Estimates, from a fitted model

Columns: ML-estimated formation enthalpy [eV/atom]; ML-estimated thermal conductivity [W/(m K)]
YbGaO3, -3.05 6.0
Pr3InAs4, -1.28 3.5
praseodymium(III) hydride (PrH3), -0.60 4.6
Sr6Ca6Al4Si3Ge6, -0.59 1.4
FeAg2GeS4, -0.42 0.78
Mg0.8Zn0.2H2Cl2O, -1.59 1.4
Cs2Ca2Sr9, -0.03 5.2
Mn0.94Pd0.06S, -0.98 3.5
Cu2Mo (P63/mmc, no. 194), 0.09 37
CaMn9Be13Pd15, -0.43 26
SrGe4Se9, -0.61 0.67
BiSbS3, -0.31 0.79
CsBiO2, -1.44 1.1
Cs6Al2TlBF16, -3.27 0.60
Ce0.92Tm0.08Si (Pnma, no. 62), -0.79 2.5
Ba5Si8N14, -1.42 6.7
Al6Bi4Se15, -0.74 0.79
Bi2Pr, -0.80 10
LaPd8, -0.38 36
TiSiNi2, -0.66 11
K3SBr, -1.55 1.6
Bi2O4Pt, -1.10 2.5
germanous oxide (GeO) (P63/mmc, no. 194), -1.40 6.6
Zn2CO4, -1.74 2.5